| Crystal | Space group | Method | Remark | Minimum lattice thermal conductivity [W/(m K)] |
|---|---|---|---|---|
| ScSnIn2 | Cmcm | ML-r²SCAN | probably metallic, and in good metals electrons carry most of the heat | 0.515 |
| BiF₆Mn | P2₁, No. 4 | ML-r2SCAN+U | - | 0.635 |
| FeSr | Pnma, No. 62 | ML-r²SCAN | probably metallic, and in good metals electrons carry most of the heat | 0.416 |
| CoF₄Pb | I4/mcm, No. 140 | ML-r²SCAN | - | 0.729 |
| B₆Sc₂Zn | Cmmm, No. 65 | ML-r²SCAN | probably metallic, and in good metals electrons carry most of the heat | 2.70 |
| As₆Bi₃Cu₄Sn₃Ti₂ | I-42d, No. 122 | ML-r²SCAN | probably metallic, and in good metals electrons carry most of the heat | 0.527 |
| Mn₃O₇Sr | R-3, No. 148 | ML-r2SCAN+U | - | 1.26 |
| Cr₃Fe₁₂Ni₄V₈ | Cm, No. 8 | ML-r²SCAN | probably metallic, and in good metals electrons carry most of the heat | 1.34 |
| CaLa5Bi6 | P-3 | ML-r2SCAN+rVV10 | probably metallic, and in good metals electrons carry most of the heat | 0.328 |
| Ac₂CaS₄Y | P2/m, No. 10 | ML-r²SCAN | probably metallic, and in good metals electrons carry most of the heat | 0.669 |
| DyOF | R-3m | ML-r²SCAN | - | 1.13 |
| AgBaLaSeTe₂ | Cmcm, No. 63 | ML-r2SCAN+rVV10 | - | 0.410 |